crystal & symmetry & functional & conduction-electron spin splitting [meV] \\
\hline
TiSr₂CO₆ & C2/m, no. 12 & ML-r²SCAN + SOC & 0.0 \\
CdHg₂Fr₃F₉ & P2/m, no. 10 & ML-r²SCAN + SOC & 0.0 \\
Cu₂GeSe₂Sn & Cmc2₁, no. 36 & ML-r²SCAN + SOC & 17.6 \\
KCaZn₂Y₂O₆Cl & P3̄1c, no. 163 & ML-r²SCAN + SOC & 0.0 \\
Rb2Sn3Br8 & C2/m & ML-r²SCAN + SOC & 0.0 \\
Mg₂O₃H₂ & P3̄m1, no. 164 & ML-r²SCAN + SOC & 0.0 \\
NiLiNaS₂ & C2/m, no. 12 & ML-r²SCAN + SOC & 0.0 \\
Co₃ScO₆ & C2/m, no. 12 & ML-r²SCAN + SOC & 0.0 \\
ZnHgS₂ & Pna2₁, no. 33 & ML-r²SCAN + SOC & 0.0 \\
Ge₄H₈O₂S₂ & P2₁/c, no. 14 & ML-r²SCAN + SOC & 0.0 \\
YFrI₄ & C2/c, no. 15 & ML-r²SCAN + SOC & 0.0 \\
Ga₂I₃ & P2₁/c, no. 14 & ML-r²SCAN + SOC & 0.0 \\